These calculated values have been blurred a little, so none is exact

{"formula": "α-Al2O3", "sg": "R-3c", "case": "Ca on Al's site next to Ca on Al's site", "xc": "approximate HSE06", "remark": "the host may rearrange around Ca_Al–Ca_Al(+1)", "binding energy (positive if they attract) (Ca_Al(0) + Ca_Al(+1) → Ca_Al–Ca_Al(+1)) [eV]": 0.88}
{"formula": "monoclinic ZrO2", "sg": "P21/c", "case": "C on O's site next to Y on Zr's site", "xc": "approximate HSE06", "binding energy (positive if they attract) (C_O(+1) + Y_Zr(-1) → C_O–Y_Zr(0)) [eV]": 0.29}